Estimates for ideal, clean interfaces

formula & theory & work per unit area to separate the interface into two free surfaces [J/m²] \\
\hline
rhombohedral CsICl$_2$(01-12) deposited on cubic ZrO$_2$(111) & ML-r2SCAN+rVV10 & 0.3 \\
P4/nmm PaAs2(001) on P63/mmc Ru2B3(10-12) & ML-r2SCAN+rVV10 & 2.6 \\